{"compound": "GdBaAl", "space_group": "P63/mmc", "system": "(11-24) surface", "method": "ML-r2SCAN", "vacuum work function [eV]": 2.7}
{"compound": "amorphous Co66Ti29C5", "method": "ML-r2SCAN", "remark": "a learned potential made the glass", "ΔEf [eV per atom]": -0.1}